amorphous Ge46Se19Te22S13 | ML-r2SCAN+rVV10 (remark: a learned potential made the glass) | Young's modulus 27.9 GPa
melt-quenched amorphous C-H-Te-N (16 at.% H, 11 at.% Te and 7 at.% N, balance C, mass density 1.987 g cm⁻³) | ML-r2SCAN+rVV10 (remark: a learned potential made the glass) | Young's modulus 118 GPa
a-Co-Nb-Hf-Si (23 at.% Nb, 21 at.% Hf and 6 at.% Si, balance Co) | ML-r2SCAN meta-GGA (remark: a learned potential made the glass; the modulus is about 15% above a fully relaxed glass's) | Young's modulus 136 GPa
melt-quenched amorphous Zr-Hf-Ca-Al-O (cation ratio Zr:Hf:Ca:Al = 40:32:15:13) | ML-r2SCAN+rVV10 (remark: a learned potential made the glass) | Young's modulus 129 GPa
melt-quenched amorphous K-Si-Hf-O (cation ratio K:Si:Hf = 55:31:14) | ML-r2SCAN+rVV10 (remark: a learned potential made the glass) | Young's modulus 40.4 GPa
amorphous Zr29Al27Si23Sr21 oxynitride with 20% N | ML-r2SCAN+rVV10 (remark: a learned potential made the glass) | Young's modulus 102 GPa
melt-quenched amorphous Sb-Se-Ge (30 at.% Se and 11 at.% Ge, balance Sb) | ML-r2SCAN+rVV10 (remark: a learned potential made the glass) | Young's modulus 28.4 GPa
amorphous Pb65Si19Al16 oxide | ML-r2SCAN+rVV10 (remark: a learned potential made the glass) | Young's modulus 39.9 GPa